- a-Al₂O₃–MgO–GeO₂ (37 mol% Al₂O₃, 39.7 mol% MgO, 23.3 mol% GeO₂): ML-DFT (r2SCAN) (remark: a learned potential made the glass) estimated energy gap including band tails 3.71 eV
- a-As₅₅Ga₄₅: ML-hybrid DFT (HSE06) (remark: a learned potential made the glass) estimated Eg excluding tail states 1.95 eV
- a-SiO₂–SrO–Al₂O₃ (51.9 mol% SiO₂, 42.3 mol% SrO, 5.8 mol% Al₂O₃): ML-hybrid DFT (HSE06) (remark: a learned potential made the glass) estimated energy gap including band tails 5.35 eV
- a-Al₀.₅₂Si₀.₄₈O₁.₂N₀.₃₆: ML-hybrid DFT (HSE06) (remark: a learned potential made the glass) estimated energy gap including band tails 4.54 eV
- a-Al₂O₃-Ga₂O₃-Sc₂O₃ (molar ratio 64:28:8): ML-hybrid DFT (HSE06) (remark: a learned potential made the glass) estimated energy gap including band tails 4.87 eV
- a-Y₂O₃–SiO₂ (41.8 mol% Y₂O₃, 58.2 mol% SiO₂): ML-DFT (r2SCAN) (remark: a learned potential made the glass) estimated energy gap including band tails 4.54 eV
- a-SiO₂-Sc₂O₃ (molar ratio 98:2): ML-DFT (r2SCAN) (remark: a learned potential made the glass) estimated energy gap including band tails 5.15 eV
- amorphous Y44Si37La19 oxide: ML-DFT (r2SCAN) (remark: a learned potential made the glass) estimated energy gap including band tails 4.48 eV
- a-O₅₂Ge₂₃Se₁₆Si₅Sb₄: ML-hybrid DFT (HSE06) (remark: a learned potential made the glass) estimated Eg excluding tail states 3.52 eV
- a-Te₃₄As₂₄Si₂₀Ge₁₅Se₇: ML-r2SCAN+D3 (remark: a learned potential made the glass) estimated Eg excluding tail states 1.23 eV
- amorphous As65Sc18La17 oxynitride with 27% N: ML-DFT (r2SCAN) (remark: a learned potential made the glass) estimated energy gap including band tails 2.79 eV
- a-Se₃₈S₃₂Ge₃₀: ML-hybrid DFT (HSE06) (remark: a learned potential made the glass) estimated Eg excluding tail states 2.60 eV
- amorphous Sb71Mg22Sc7 oxynitride with 22% N: ML-hybrid DFT (HSE06) (remark: a learned potential made the glass) estimated energy gap including band tails 2.91 eV
- a-SiO₂–MgO–TiO₂ (72 mol% SiO₂, 21 mol% MgO, 7 mol% TiO₂): ML-hybrid DFT (HSE06) (remark: a learned potential made the glass) estimated energy gap including band tails 4.57 eV
- amorphous Sc39Al33Si28 oxide: ML-DFT (r2SCAN) (remark: a learned potential made the glass) estimated energy gap including band tails 4.22 eV
- a-Ga₀.₆₂Al₀.₂₇Y₀.₁₁O₀.₈₁N₀.₄₆: ML-hybrid DFT (HSE06) (remark: a learned potential made the glass) estimated energy gap including band tails 3.42 eV
- amorphous Si62Y20Ta18 oxynitride with 30% N: ML-hybrid DFT (HSE06) (remark: a learned potential made the glass) estimated energy gap including band tails 3.82 eV
- a-Sb₅₇Si₂₇Te₁₆: ML-hybrid DFT (HSE06) (remark: a learned potential made the glass) estimated Eg excluding tail states 1.29 eV
- amorphous Si41Ga24Se25Te10: ML-hybrid DFT (HSE06) (remark: a learned potential made the glass) estimated Eg excluding tail states 1.97 eV
- a-Al₂O₃–SiO₂–Sc₂O₃ (42.1 mol% Al₂O₃, 41.3 mol% SiO₂, 16.7 mol% Sc₂O₃): ML-hybrid DFT (HSE06) (remark: a learned potential made the glass) estimated energy gap including band tails 5.53 eV
- a-As₆₂Se₃₈: ML-hybrid DFT (HSE06) (remark: a learned potential made the glass) estimated Eg excluding tail states 1.94 eV
- amorphous Ge96Y4 oxide: ML-DFT (r2SCAN) (remark: a learned potential made the glass) estimated energy gap including band tails 3.74 eV
- amorphous Ge23Sb16Se61: ML-hybrid DFT (HSE06) (remark: a learned potential made the glass) estimated Eg excluding tail states 2.11 eV
- a-SiO₂–Y₂O₃–La₂O₃ (69.3 mol% SiO₂, 26.8 mol% Y₂O₃, 3.9 mol% La₂O₃): ML-DFT (r2SCAN) (remark: a learned potential made the glass) estimated energy gap including band tails 4.61 eV
- amorphous As21Ge21S41Se17: ML-r2SCAN+D3 (remark: a learned potential made the glass) estimated Eg excluding tail states 1.96 eV
- a-SiO₂–SrO–MgO (43 mol% SiO₂, 29 mol% SrO, 28 mol% MgO): ML-DFT (r2SCAN) (remark: a learned potential made the glass) estimated energy gap including band tails 4.24 eV
- amorphous Si77Sc13Y10 oxide: ML-DFT (r2SCAN) (remark: a learned potential made the glass) estimated energy gap including band tails 4.61 eV
- a-SiO₂–Al₂O₃–La₂O₃–TiO₂ (50 mol% SiO₂, 16.4 mol% Al₂O₃, 15.1 mol% La₂O₃, 18.4 mol% TiO₂): ML-DFT (r2SCAN) (remark: a learned potential made the glass) estimated energy gap including band tails 3.47 eV
- a-SiO₂-Al₂O₃-La₂O₃ (molar ratio 91.9:4.3:3.8): ML-DFT (r2SCAN) (remark: a learned potential made the glass) estimated energy gap including band tails 4.62 eV
- a-Al₂O₃–Y₂O₃–SiO₂ (68.3 mol% Al₂O₃, 24 mol% Y₂O₃, 7.7 mol% SiO₂): ML-hybrid DFT (HSE06) (remark: a learned potential made the glass) estimated energy gap including band tails 5.29 eV
- a-Al₂O₃–SiO₂–Sc₂O₃ (36.3 mol% Al₂O₃, 51.9 mol% SiO₂, 11.9 mol% Sc₂O₃): ML-hybrid DFT (HSE06) (remark: a learned potential made the glass) estimated energy gap including band tails 5.57 eV
- a-SiO₂-MgO-TiO₂ (molar ratio 78:19:3): ML-DFT (r2SCAN) (remark: a learned potential made the glass) estimated energy gap including band tails 3.48 eV